Estimates, from a fitted model

ML-estimated volume per atom [Å³]:
PrBNi3: 13.1
AlSn3Tm: 24
TmCoGe2: 17.1
NdNi0.9Rh0.1Sn: 21
NaSrCo2V3H2O12: 11.6
Ba2TbO3: 18.2
Ti2H24F6O3Cl9: 12.9
YbPb5Au: 28